Estimated by a model fitted to DFT

With estimated r²SCAN+rVV10, we obtain for the TiTe₂(0001)/Rb₂S(111) interface (remark: this method failed a lab check: work of separation) an interfacial work of separation of 0.3 J m-2.
Calculations on the VRh₃(100)/YSi(010) interface with estimated r²SCAN+rVV10 yield an interfacial work of separation of 3.3 J m-2.
Calculations on the TbZn(100)/Zr₃Si(100) interface with estimated r²SCAN+rVV10 yield an interfacial work of separation of 2.9 J m-2.
With estimated r²SCAN+rVV10, we obtain for the Ta₅B₆(010)/PrH₂(111) interface an interfacial work of separation of 3 J m-2.